# Learned estimates of DFT results for materials that may not exist (not simulated directly)

| Crystal | Method | Remark | Modulus of elasticity [GPa] |
|---|---|---|---|
| amorphous Ba68Mg14La12Hf6 oxide | ML-r2SCAN+rVV10 | a learned potential made the glass | 47.8 |
| melt-quenched amorphous silicon potassium magnesium germanium oxide (Si$_{0.77}$K$_{0.11}$Mg$_{0.07}$Ge$_{0.05}$O$_{1.765}$) | ML-r2SCAN+rVV10 | a learned potential made the glass | 56 |
| amorphous Si54Al30B16 oxide | ML-r2SCAN+rVV10 | a learned potential made the glass | 68 |
| melt-quenched amorphous titanium germanium tungsten oxide (Ge/(Ti+Ge+W) = 0.3, W/(Ti+Ge+W) = 0.09) | ML-r2SCAN+rVV10 | a learned potential made the glass | 81 |
| melt-quenched amorphous tin tantalum oxide (Ta/(Sn+Ta) = 0.46) | ML-r2SCAN+rVV10 | a learned potential made the glass | 110 |
| amorphous Fe89B5P6 | ML-DFT (r2SCAN) | a learned potential made the glass; the modulus is about 15% above a fully relaxed glass's | 147 |
| melt-quenched amorphous zirconium yttrium oxide (Zr$_{0.9}$Y$_{0.1}$O$_{1.95}$) | ML-r2SCAN+rVV10 | a learned potential made the glass | 138 |
| a-Co-Si (14 at.% Si, balance Co) | ML-DFT (r2SCAN) | a learned potential made the glass; the modulus is about 15% above a fully relaxed glass's | 165 |